LaCrO3 (100) (Pnma)/TlF (100) (Pbcm) heterostructure | ML-r2SCAN+rVV10 with HSE06 band edges | valence-band edge of LaCrO3 above that of TlF 0.14 eV
MgPSe3 (0001) (R-3)/Al2O3 (0001) (R-3c) heterostructure | ML-r2SCAN+rVV10 with HSE06 band edges | valence-band edge of MgPSe3 above that of Al2O3 0.38 eV
Ia-3 Sc2O3(110) on Fm-3m RbCl(100) | ML-r2SCAN+rVV10 with HSE06 band edges | valence-band edge of Sc2O3 above that of RbCl 1.15 eV
Ge2As2Te5 (0001) (P-3m1)/InGaN2 (100) (Pmc21) [wurtzite (11-20)] heterostructure, coincidence cell 2 | ML-r2SCAN+rVV10 with HSE06 band edges | valence-band edge of Ge2As2Te5 above that of InGaN2 0.74 eV
Fm-3m MnSe(100) on P21/m HfSe3(001) | ML-r2SCAN+rVV10 with HSE06 band edges | valence-band edge of MnSe above that of HfSe3 0.55 eV
Ba4As2O (001) (I4/mmm)/AlInN2 (010) (Pmc21) [wurtzite (10-10)] heterostructure | ML-r2SCAN+rVV10 with HSE06 band edges | valence-band edge of Ba4As2O above that of AlInN2 1.25 eV
CuAlS2 (110) (I-42d)/CrSb (100) (Fm-3m) heterostructure | ML-r2SCAN+rVV10 with HSE06 band edges | valence-band edge of CuAlS2 above that of CrSb -0.98 eV
Rb2Se (111) (Fm-3m)/SrO (100) (Fm-3m) heterostructure, coincidence cell 2 | ML-r2SCAN+rVV10 with HSE06 band edges | valence-band edge of Rb2Se above that of SrO 0.71 eV
BaCu2O2 (001) (I41/amd)/SrCN2 (01-12) (R-3m) heterostructure | ML-r2SCAN+rVV10 with HSE06 band edges | valence-band edge of BaCu2O2 above that of SrCN2 0.87 eV
Pnma GdGaO3(100) on Fd-3m Bi2Sn2O7(110) | ML-r2SCAN+rVV10 with HSE06 band edges (remark: 4f levels left out) | valence-band edge of GdGaO3 above that of Bi2Sn2O7 -0.76 eV
BaCeO3 (010) (Pnma)/MoO3 (100) (Pnma) heterostructure | ML-r2SCAN+rVV10 with HSE06 band edges | valence-band edge of BaCeO3 above that of MoO3 2.30 eV
Fm-3m CaO(100) on Pna21 CdP2(100) | ML-r2SCAN+rVV10 with HSE06 band edges | valence-band edge of CaO above that of CdP2 -1.62 eV
CrBr3 (0001) (R-3)/Si (110) (Fd-3m) heterostructure, coincidence cell 3 | ML-r2SCAN+rVV10 with HSE06 band edges | valence-band edge of CrBr3 above that of Si -1.82 eV
CaI2 (0001) (P-3m1)/La2Zr2O7 (110) (Fd-3m) heterostructure | ML-r2SCAN+rVV10 with HSE06 band edges | valence-band edge of CaI2 above that of La2Zr2O7 -0.40 eV
ZnTiO3 (10-14) (R-3)/RuAl2 (101) (Fddd) heterostructure, coincidence cell 2 | ML-r2SCAN+rVV10 with HSE06 band edges | valence-band edge of ZnTiO3 above that of RuAl2 -3.99 eV
Ba2ZnN2 (001) (I4/mmm)/MgAl2O4 (111) (Fd-3m) heterostructure | ML-r2SCAN+rVV10 with HSE06 band edges | valence-band edge of Ba2ZnN2 above that of MgAl2O4 3.15 eV
VFeSb (110) (F-43m)/Sr3SiO5 (110) (P4/ncc) heterostructure | ML-r2SCAN+rVV10 with HSE06 band edges | valence-band edge of VFeSb above that of Sr3SiO5 1.92 eV
AlN (10-10) (P63mc)/BaTiO3 (100) (P4mm) heterostructure | ML-r2SCAN+rVV10 with HSE06 band edges | valence-band edge of AlN above that of BaTiO3 0.95 eV
As2SO6 (001) (P21212)/Cu2CdSnTe4 (001) (I-42m) heterostructure | ML-r2SCAN+rVV10 with HSE06 band edges | valence-band edge of As2SO6 above that of Cu2CdSnTe4 -3.38 eV
Ca3WO6 (010) (P21/c)/Al2O3 (100) (C2/m) heterostructure | ML-r2SCAN+rVV10 with HSE06 band edges | valence-band edge of Ca3WO6 above that of Al2O3 -0.29 eV
AgLaOS (001) (P4/nmm)/CdCN2 (11-20) (R-3m) heterostructure | ML-r2SCAN+rVV10 with HSE06 band edges | valence-band edge of AgLaOS above that of CdCN2 0.58 eV
CaI2 (0001) (P-3m1)/MnSe (100) (Fm-3m) heterostructure | ML-r2SCAN+rVV10 with HSE06 band edges | valence-band edge of CaI2 above that of MnSe -2.29 eV
Ge2Sb2Te5 (0001) (P-3m1)/RbTbS2 (10-14) (R-3m) heterostructure, coincidence cell 2 | ML-r2SCAN+rVV10 with HSE06 band edges (remark: 4f levels left out) | valence-band edge of Ge2Sb2Te5 above that of RbTbS2 0.77 eV
GaN (100) (F-43m)/MgSiN2 (010) (Pna21) heterostructure | ML-r2SCAN+rVV10 with HSE06 band edges | valence-band edge of GaN above that of MgSiN2 0.50 eV